* La3YO6 (R-3), point defect Br_{O}: ML-HSE06 (remark: further charges may be stable) trap level Et − Ev (+1/0) 4.8 eV
* C7H15ClTe10Zn (P-1): ML-r2SCAN+rVV10 me* 1.0 m0
* glassy Fe49B26Co16Ta9: ML-r2SCAN (remark: a learned potential made the glass; the modulus is about 15% above a fully relaxed glass's) tensile modulus 193 GPa
* Cr4AlB5 (Cmcm), (1 1 0) slab: ML-r2SCAN electron work function 4.7 eV
* R-3m Ge4As2Te7(0001) on Fd-3m Si(100), fit 4: ML-r2SCAN+rVV10 with HSE06 band edges VBO (Ge4As2Te7 relative to Si) 0.6 eV
* CaBiRh4O9 (P4/nmm): ML-r2SCAN shear modulus 65 GPa
* Hg5Zn7S12 (P2_1): ML-r2SCAN+rVV10 shear modulus 24 GPa
* BaThS3 (Pnma): ML-r2SCAN predicted band gap 2.5 eV